Machine-learning estimates, not calculations

crystal  space group  case  functional  remark  result
Cu2O  -  interstitial Hf atoms carrying total charge +2, cuprite  estimated r2SCAN  -  kinetic barrier to long-range diffusion 0.88 eV
silicon  -  Ag at a Si site paired with Bi in place of one Si atom  estimated HSE06  -  binding energy of the 0 complex 0.84 eV
wurtzite AlN  P63mc  complex of lanthanum at an aluminum site and substitutional titanium on the aluminum sublattice  ML-HSE06  shallow levels aren't counted  ε(+1/0) above the valence band maximum 3.62 eV
monoclinic HfO2  -  nearest-neighbor pair of La at a Hf site and As in place of one Hf atom  ML-HSE06  -  binding energy associated with As_Hf(+1) + La_Hf(0) → As_Hf–La_Hf(+1) 0.81 eV
beta-Ga2O3  -  La_Ga-Ni_i pair  ML-predicted HSE06  shallow levels aren't counted  (+1/0) level measured from the valence band maximum 3.23 eV
ZnSe  F-43m  Ag migration by the interstitial mechanism, zinc-blende, charge +2  ML-estimated HSE06  -  diffusion barrier 0.48 eV
InGaZnO4  P2/m  nearest-neighbor pair of an extra, interstitial O atom and Ta at a Zn site, an ordered alloy  ML-HSE06  shallow levels aren't counted  ε(+3/+1) referenced to the valence band edge 1.47 eV
diamond-cubic Ge  -  nearest-neighbor pair of zinc substituting for germanium and substitutional yttrium on the germanium sublattice  ML-predicted HSE06  shallow levels aren't counted  ε(-1/-2) above the valence band maximum 0.35 eV
C  Fd-3m  one Cl atom in place of a host C atom and Si substituting for C side by side  ML-predicted HSE06  shallow levels aren't counted  transition level above valence band (-1/-2) 4.98 eV
α-Al2O3  -  Cu interstitial paired with an extra Cu atom between lattice sites at nearest-neighbour distance  ML-HSE06  -  charge-neutral pair binding energy 2.69 eV
3C-SiC  -  Bi on C's site next to O on C's site  estimated HSE06  shallow levels aren't counted  +1/0 charge-state transition energy above the VBM 2.07 eV
hafnon, HfSiO4  -  Ti interstitial in charge state +1  ML-predicted r2SCAN  -  hopping barrier for long-range diffusion 0.87 eV